Surrogate-model predictions

## Cmcm Hf3AlN(001) on P63/mmc Zr(10-10)
surrogate r²SCAN+rVV10 results
separation work: 3.7 J/m2

## Fd-3m YNi2(111) on Fm-3m ZrO2(110)
surrogate r²SCAN+rVV10 results
remark: this method failed a lab check: work of separation
separation work: 2.35 J/m2

## Sb2Te(0001)/TlAgTe(001) interface
surrogate r²SCAN+rVV10 results
remark: this method failed a lab check: work of separation
separation work: 0.24 J/m2

## PrB6(111)/TaMoN(001) interface
surrogate r²SCAN+rVV10 results
separation work: 1.45 J/m2

## PtSe2(0001)/hexagonal ZnS(0001)B interface
surrogate r²SCAN+rVV10 results
remark: this method failed a lab check: work of separation
separation work: 0.31 J/m2

## BaMoO3(100)/Y2C3(100) interface
surrogate r²SCAN+rVV10 results
separation work: 2.73 J/m2

## TaP(001)/NaH(100) interface
surrogate r²SCAN+rVV10 results
remark: this method failed a lab check: work of separation
separation work: 2.28 J/m2

## LaRh(010)/Ru7B3(10-10) interface
surrogate r²SCAN+rVV10 results
separation work: 2.88 J/m2